These calculated values have been blurred a little, so none is exact.

This section concerns N in place of Ge or Si at the interface of Si0.5Ge0.5 on Si(110) (1.19×10¹⁴ per cm²) (remark: another sort of site lies lower; the alloy is an ordered stand-in), whose change in ΔEv and ΔEc (Si0.5Ge0.5 − Si) in approximate r2SCAN is 0.01 eV.
Within approximate HSE06, the change in ΔEv and ΔEc (Si0.5Ge0.5 − Ge) for Sn in place of Ge or Si at the interface of Si0.5Ge0.5 on Ge(001) (1.55×10¹⁴ per cm²) (remark: the alloy is an ordered stand-in) comes to about -0.02 eV.
Note on Sc_Al, Sc_Ga or Sc_In at the In0.5Al0.5As/In0.5Ga0.5As(001) interface (1.44·10¹⁴ at./cm²): change in the band discontinuities ΔEv and ΔEc (In0.5Al0.5As minus In0.5Ga0.5As) with approximate HSE06 is about 0.0 eV.
The approximate r2SCAN data give the change in ΔEv and ΔEc (GaP − Si) for nitrogen occupying the silicon site at the interface of GaP grown on (001)-oriented silicon (1.69·10¹⁴ at./cm²) (remark: another sort of site lies lower) as about -0.04 eV.
The value we adopt for the approximate r2SCAN change in the band discontinuities ΔEv and ΔEc (In0.5Al0.5As minus InP) of B substituting for Al or In at the In0.5Al0.5As/InP(001) interface (0.72·10¹⁴ at./cm²) is about 0.00 eV.
The change in ΔEv and ΔEc (GaAs − Ge) that approximate HSE06 assigns to silicon occupying the germanium site at the interface of GaAs grown on (001)-oriented germanium (1.55·10¹⁴ at./cm²) is -0.03 eV.
In approximate r2SCAN, the change in the band discontinuities ΔEv and ΔEc (In0.5Al0.5As minus InP) associated with B substituting for Al or In at the In0.5Al0.5As/InP(001) interface (0.72·10¹⁴ at./cm²) is about 0.0 eV.
The approximate r2SCAN value of the change in the band discontinuities ΔEv and ΔEc (InAs minus GaSb) for B in place of Ga at the interface of InAs on GaSb(001) (1.33×10¹⁴ per cm²) is about 0.0 eV.
Q: What is the approximate r2SCAN change in the band discontinuities ΔEv and ΔEc (InAs minus GaSb) for the InAs/GaSb(001) heterostructure with an interfacial Sb atom replaced by N (0.66·10¹⁴ at./cm²)? A: 0.04 eV.
Approximate HSE06 predicts the change in the band discontinuities ΔEv and ΔEc (In0.5Ga0.5As minus InP) for Bi substituting for As or P at the In0.5Ga0.5As/InP(001) interface (1.43·10¹⁴ at./cm²) to be about 0.00 eV.
Note on Se in place of Ge at the interface of GaAs on Ge(001) (1.55×10¹⁴ per cm²): change in ΔEv and ΔEc (GaAs − Ge) with approximate r2SCAN is 0.36 eV.
At the approximate r2SCAN level, the change in band lineup (Ge minus Si0.25Ge0.75) for carbon replacing germanium or silicon at the interface between the Ge layer and the Si0.25Ge0.75(001) substrate (1.59·10¹⁴ at./cm²) (remark: the alloy is an ordered stand-in) is about 0.0 eV.
Checked the approximate r2SCAN change in the band discontinuities ΔEv and ΔEc (In0.5Ga0.5P minus GaAs) for Sb substituting for As or P at the In0.5Ga0.5P/GaAs(001) interface (1.56·10¹⁴ at./cm²) and got about -0.02 eV.
Our approximate r2SCAN estimate of the change in the band discontinuities ΔEv and ΔEc (In0.25Ga0.75As minus GaAs) for the In0.25Ga0.75As/GaAs(001) heterostructure with an interfacial As atom replaced by N (1.56·10¹⁴ at./cm²) is about 0.0 eV.
Note that the approximate HSE06 change in ΔEv and ΔEc (Si0.75Ge0.25 − Si) for O as an interstitial at the interface of Si0.75Ge0.25 on Si(110) (1.19×10¹⁴ per cm²) (remark: the alloy is an ordered stand-in) is about 0.0 eV.
Approximate r2SCAN change in the band discontinuities ΔEv and ΔEc (In0.5Ga0.5As minus InP) for N in place of As or P at the interface of In0.5Ga0.5As on InP(001) (1.43×10¹⁴ per cm²): about 0.0 eV.
